Machine-learning estimates for possibly hypothetical materials (not first-principles results):

We ran ML-r2SCAN+rVV10 on monoclinic Fe3Pt7 (3 1 0) in C2/m and found that its vacuum work function is 5.21 eV. When trigonal Au2TaNbTe5 in P3m1 is calculated with ML-r2SCAN+rVV10, the estimated energy band gap is 0.00 eV. We ran ML-r2SCAN+rVV10 on cubic Ga7As5Te3 in P2_13 and found that its bulk modulus K is 58 GPa. When Cs2LiVO4 in I-4 is calculated with ML-r2SCAN+U (remark: without LO-TO splitting), the highest optical phonon frequency at Γ is 854 cm-1. When bilayer B2Te3 is calculated with ML-r2SCAN+rVV10 (remark: this method failed a lab check), the reversible work of separation per unit interface area is 0.290 J/m2. When a pair of Se_In and In_Se antisite defects in monoclinic Mn4In4Se5S5 in Cm (charge: 0) is calculated with ML-r2SCAN+rVV10, the formation energy of a pair of neighbouring anti-site defects is 2.60 eV. We ran ML-r2SCAN+rVV10 with HSE06 band edges on LiCl(110) covered by Ni(001) and found that its Schottky barrier to the conduction band is 3.52 eV. When CsRb4K3F8 in R-3m is calculated with ML-r²SCAN, the heat of formation is -2.89 eV atom⁻¹. We ran ML-r²SCAN on cubic SrAl2O4 in Fd-3m and found that its ε∞ is 3.22. When Tb5Pr3Te8 in R-3m is calculated with ML-r²SCAN, the heat of formation is -1.60 eV atom⁻¹. We ran an ML model of the study of adsorption in HSE06+D4 (starting from r2SCAN's structures) on the (31-3) surface of Mn2Pd5Au5 in C2/m and found that its energy change on fluorine adsorption using the HSE06 hybrid functional with Grimme's D4 dispersion is -0.26 eV. We ran ML-r2SCAN+rVV10 with HSE06 band edges on P-3m1 PtSe2(0001) on C2/m Y2Si2O7(110) (remark: this method failed a lab check) and found that its Schottky barrier to the conduction band is 3.78 eV. When the junction between GaAs0.3125Sb0.6875 and In0.625Ga0.375As, coherently strained to (001)-oriented GaSb is calculated with ML-HSE06+SOC (remark: this method failed a lab check), the valence band offset ΔEv (positive if lower in In0.625Ga0.375As) is 0.37 eV. When TlAl15Sn8O32 in P1 (at 300 K) is calculated with ML-r²SCAN, the κL (isotopically pure) is 3.3 W/m·K. When glassy Ge16P46Se38 is calculated with ML-HSE06 (remark: a learned potential made the glass), the estimated band gap excluding tail states is 2.07 eV. When an Au(100) contact to monolayer PtS2 is calculated with ML-r2SCAN+rVV10 with HSE06 band edges (remark: this method failed a lab check), the Schottky barrier to the conduction band is 0.91 eV. We ran ML-r²SCAN on cubic Au3P in Pm-3n and found that its bulk modulus K is 109 GPa. When glassy ZnO-In2O3-GeO2-SnO2 (30.1 mol% GeO2, 20.8 mol% SnO2 and 15.6 mol% In2O3, balance ZnO) is calculated with ML-r2SCAN+rVV10 (remark: a learned potential made the glass), the per-atom formation energy is -1.72 eV atom⁻¹. When an AuZn/6H-SiC(000-1) stack is calculated with ML-r2SCAN with HSE06 band edges (remark: this method failed a lab check), the Schottky barrier to the conduction band is 2.40 eV. When a Hf3Si2/Ga2AsP(001) stack is calculated with ML-r²SCAN, the specific interface energy γi is 0.45 J/m2. We ran ML-r²SCAN on MnHf3N3 in P4/nmm and found that its heat of formation is -1.61 eV atom⁻¹. We ran ML-r²SCAN on triclinic La3Mo2WBr3O12 in P-1 (temperature: 300) and found that its mean κ_lat at room temperature with no phonon–isotope scattering (r2SCAN phonon BTE) is 0.99 W/m·K. When tetragonal Mg2Zn3GeP2Se4 in P-4m2 is calculated with ML-r²SCAN, the estimated energy band gap is 1.16 eV. We ran ML-r²SCAN on cubic Ca6MoO8 in Fm-3m and found that its static relative permittivity is 12.3. When glassy Ta0.43Si0.4La0.17OxNy (N/(N+O) = 0.16) is calculated with an ML model of a learned potential, the density (d) is 5.55 g/cm3. When amorphous Si63Y24La13 oxide is calculated with ML-r²SCAN (remark: a learned potential made the glass), the estimated electronic gap counting tail states is 4.60 eV. We ran ML-r2SCAN with HSE06 band edges on a V2C/4H-SiC(0001) stack (remark: this method failed a lab check) and found that its Schottky barrier to the conduction band is 1.27 eV. We ran ML-r²SCAN on rhombohedral Cr2Ti3Ge4 in R-3m and found that its heat of formation is -0.42 eV atom⁻¹. When a dilute Ti solute in Tc in Im-3m is calculated with ML-r²SCAN, the solution enthalpy referenced to the pure solute element is -1.32 eV. When glassy Ca0.34Al0.33B0.22Ti0.11OxNy (N/(N+O) = 0.34) is calculated with ML-r²SCAN (remark: a learned potential made the glass), the DC dielectric constant is 11.1. We ran ML-r2SCAN+rVV10 on 6H SiC(10-10) on P63mc MoN(10-10) (remark: this method failed a lab check) and found that its work of separation (WoS) is 3.75 J/m2. When a ZrSiSe contact to monolayer MoSSe (Se side down) is calculated with ML-r2SCAN+rVV10, the energy per unit area to separate the interface into unrelaxed slabs is 0.30 J/m2.